Estimates, from a fitted model

ML-estimated Poisson's ratio σ
Sr4Sb2O 0.23
EuHf4CN4 0.22
BaGa2Co2O7 0.32
NaBH5O 0.28
GaC2O 0.26
Y2TiCo16 0.32
CrS3 0.21
F2 0.27